Machine-learning estimates, not calculations

HfO2, diffusing N interstitials in the +3 charge state, monoclinic | ML-r2SCAN | long-range migration barrier 1.84 eV
α-quartz SiO2 (space group P3221), complex of a single O interstitial and N occupying one O site at nearest-neighbour separation | estimated HSE06 | binding energy evaluated at the conduction band's bottom -1.53 eV